formula & space group & system & method & remark & (+1/0) level relative to the valence band maximum [eV] \\
\hline
Bi₂Co₄O₉ & Pbam & lead on the bismuth site & ML-DD-RSH-CAM & further charges may be stable & 0.92 \\
BeZnGe₂As₄ & I-4 & vanadium on the zinc site & ML-r2SCAN with HSE06 band edges & further charges may be stable & 0.58 \\
Ba₂ZnSi₂O₇ & P-42₁m & gallium on the zinc site & ML-DD-RSH-CAM & further charges may be stable & 7.05 \\
Zr₂ON₂ & P4/n & native nitrogen interstitial & ML-hybrid DFT (HSE06) & further charges may be stable & 1.02 \\
RhSbSe & P213 & Br on Se's site & ML-r2SCAN with HSE06 band edges & further charges may be stable & 1.15 \\
SiS2 & P21/c & Mn on Si's site & ML-r2SCAN with HSE06 band edges & further charges may be stable & 0.60 \\
ordered Hg₀.₂₅Cd₀.₇₅Te & P-43m & neodymium on the cadmium site & ML-r2SCAN+rVV10 with HSE06 band edges & further charges may be stable; 4f levels left out & 1.10 \\
KTbS₂ & R-3m & barium on the potassium site & ML-r2SCAN+rVV10 with HSE06 band edges & further charges may be stable; 4f levels left out & 3.12 \\